README: all listed values are machine-learned estimates of what the stated method would give and should not be cited as calculations or measurements. Some random noise has been added.

Density functional theory with surrogate HSE06 puts the pair binding strength (energy by which the neutral pair lies below its separate neutral constituents) for the Mo-on-B substitution as a nearest neighbour of Sc at an interstitial site in cubic BN at 1.6 eV.
For reference, the surrogate HSE06 defect-defect binding energy for the 1NN complex of an extra Cl atom between lattice sites with an interstitial H atom in hexagonal La2O3 (remark: all defects neutral) is about 3.4 eV.
For wurtzite AlN containing a single Nb interstitial and a single As atom replacing N as nearest neighbours (remark: all defects neutral), we find the surrogate HSE06 pair binding energy to be 1.7 eV.
If you need the pair binding energy (energy of the isolated neutral defects minus that of the neutral pair) for the nearest-neighbour pair of C substituting for Te and F at a site normally held by Te in zinc-blende ZnTe, surrogate HSE06 gives 1.8 eV.
Next is the nearest-neighbour pair of the Si_O substitutional defect and an interstitial Sc atom in InGaZnO4 (P2/m), where surrogate HSE06 puts the binding energy (cost of moving the two defects far apart, all species neutral) at about 1.4 eV.
Method: surrogate HSE06; property: defect-pair binding energy; structure: the Au-on-Si substitution as a nearest neighbour of interstitial Nb in SiO2 (P3221) (remark: all defects neutral); value: about 10.3 eV.
